{"compound": "P4/mmm MnIr(101) on F-43m NbRuSb(110)", "method": "ML-r²SCAN+rVV10", "remark": "this method failed a lab check", "interfacial work of separation [J m⁻²]": 3.97}
{"compound": "cubic ZrTa3B4", "space_group": "Pm-3m", "method": "ML-DFT-PBEsol", "bulk modulus B0 [GPa]": 263}
{"compound": "orthorhombic B2CoOs3Ge4", "space_group": "C222", "system": "neutral V_B defect, B-rich chemical potentials", "method": "ML-DFT-r2SCAN", "ΔEf [eV]": 0.50}
{"compound": "ScCo6As4", "space_group": "P-6m2", "method": "ML-DFT-r2SCAN", "ħω_p [eV]": 1.56}
{"compound": "glassy 71.8SiO2–21.8Al2O3–6.4Y2O3 (mol%)", "method": "ML-r²SCAN+rVV10", "remark": "a learned potential made the glass", "formation energy [eV per atom]": -3.12}
{"compound": "tetragonal La2Ru5AlSi2 (110) surface", "space_group": "P4/mbm", "method": "ML-DFT-r2SCAN", "F adsorption energy (r2SCAN) [eV]": -1.94}
{"compound": "Ba15Mn4Pd8S3", "space_group": "P6mm", "system": "neutral Ba vacancy, Ba-rich", "method": "ML-DFT-r2SCAN", "ΔEf [eV]": 1.39}
{"compound": "monoclinic Co3PtSc4", "space_group": "P21/m", "system": "Co_Pt–Pt_Co double antisite, charge: 0", "method": "ML-DFT-r2SCAN", "antisite pair formation energy (nearby sites) [eV]": -0.11}
{"compound": "IrNb on alumina", "method": "ML-DFT-r2SCAN", "remark": "a learned potential made the glass", "work of adhesion Wad for rigid separation [J m⁻²]": 2.74}
{"compound": "orthorhombic Li3Nb13", "space_group": "Amm2", "method": "ML-DFT-r2SCAN", "modulus of rigidity (G) [GPa]": 27.4}
{"compound": "B solute in Al at 500 K", "method": "ML-DFT-r2SCAN", "Gibbs energy of GB segregation [eV]": -0.84}
{"compound": "film of tungsten monoboride on O-terminated diamond (100)", "method": "ML-r²SCAN with HSE06 band edges", "remark": "this method failed a lab check", "n-type Schottky barrier height [eV]": 3.52}
{"compound": "potassium fluoride (100) [Fm-3m] on top of Ba2ZnO3 (001) [C2/c]", "method": "ML-r²SCAN+rVV10", "remark": "this method failed a lab check", "interfacial work of separation [J m⁻²]": 0.49}
{"compound": "BiNb3Te6", "space_group": "P6322", "method": "ML-DFT-r2SCAN", "modulus of rigidity (G) [GPa]": 34.2}
{"compound": "amorphous Al0.6Dy0.4O1.5 on GaN", "method": "ML-r²SCAN with hybrid band edges", "remark": "a learned potential made the glass; this method failed a lab check; 4f levels left out", "ΔEc (Al0.6Dy0.4O1.5 minus GaN) [eV]": 2.02}
{"compound": "tetragonal CaPaO2N", "space_group": "I4/mcm", "method": "ML-DFT-r2SCAN", "bulk modulus B0 [GPa]": 147}
{"compound": "monoclinic Sn2Nb2O7", "space_group": "P2/c", "method": "ML-DFT-r2SCAN", "bulk modulus B0 [GPa]": 48.0}
{"compound": "tetragonal NbGa5Ni6Rh7", "space_group": "P4/mmm", "method": "ML-DFT-r2SCAN", "modulus of rigidity (G) [GPa]": 93}
{"compound": "Bi(0001) on SiO2(111) (α-cristobalite structure)", "method": "ML-r²SCAN+rVV10 with HSE06 band edges", "n-type Schottky barrier height [eV]": 4.82}
{"compound": "amorphous In58Zn22W20 oxide", "method": "ML-DFT-r2SCAN", "remark": "a learned potential made the glass", "ε(0)": 16.6}
{"compound": "cubic Mg2IrPd", "space_group": "Fm-3m", "method": "ML-DFT-PBEsol", "electrical resistivity at 300 K [μΩ cm]": 3.61}
{"compound": "Pt3Sb on hafnium oxide, with 7 O/nm² at the interface", "method": "ML-DFT-r2SCAN", "remark": "a learned potential made the glass; this method failed a lab check", "effective work function (EWF) [eV]": 5.89}
{"compound": "YSeF", "space_group": "P21/m", "system": "Zr on Y's site", "method": "ML-r²SCAN with HSE06 band edges", "remark": "further charges may be stable", "(1+/0) defect level above the top of the valence band [eV]": 2.14}
{"compound": "monoclinic Bi3SbS6 (131) surface", "space_group": "C2/m", "method": "ML-DFT-r2SCAN", "ionization potential [eV]": 5.38}
{"compound": "monolayer PdS2 on Ti(0001)", "method": "ML-r²SCAN+rVV10", "work of adhesion W_adh for rigid separation [J m⁻²]": 6.92}
{"compound": "Tb0.6Nb0.4O1.9/gallium nitride interface", "method": "ML-r²SCAN with hybrid band edges", "remark": "a learned potential made the glass; this method failed a lab check; 4f levels left out", "ΔEc (Tb0.6Nb0.4O1.9 minus GaN) [eV]": 1.19}
{"compound": "monoclinic Mg9ZnIn3Co4", "space_group": "Pc", "method": "ML-DFT-r2SCAN", "enthalpy of formation [eV per atom]": 0.03}
{"compound": "amorphous Sn90Sb10 oxide", "method": "ML-r²SCAN+rVV10", "remark": "a learned potential made the glass", "mass density [g/cm3]": 6.50}
{"compound": "monoclinic NaAcN2H2", "space_group": "Cm", "method": "ML-DFT-r2SCAN", "modulus of rigidity (G) [GPa]": 23.8}
{"compound": "orthorhombic MgSc2Ti3O10", "space_group": "Amm2", "method": "ML-DFT-HSE06", "optical permittivity ε_opt": 4.26}
{"compound": "interface of Ga0.25Al0.75P with AlP0.625As0.375, coherently strained to (001)-oriented InP", "method": "ML-HSE06 with spin–orbit coupling", "remark": "this method failed a lab check", "CBO (AlAs0.375P0.625 relative to Al0.75Ga0.25P) [eV]": 0.05}
{"compound": "tetragonal Mg2P2O7 (112) surface", "space_group": "P42/ncm", "method": "ML-DFT-r2SCAN", "ionization potential [eV]": 7.42}